- zinc zirconate (No. 148), (0001) slab, from the bulk band edges: ML-HSE06 hybrid DFT ionization energy 7.49 eV
- NbPd6Tl (No. 123): ML-r2SCAN meta-GGA estimated bandgap energy 0.00 eV
- interface of Ga0.75In0.25Sb with Al0.875Ga0.125As0.6875Sb0.3125, strained to InP (001): ML-HSE06 + spin-orbit coupling (remark: this method failed a lab check) hole barrier from In0.25Ga0.75Sb into Al0.875Ga0.125As0.6875Sb0.3125 1.05 eV
- WO3 (Pnma), Ta on W's site: an ML model of the study of a defect (r²SCAN, against HSE06's band edges) (remark: further charges may be stable) defect formation energy at mid-gap under the most favorable growth conditions 0.96 eV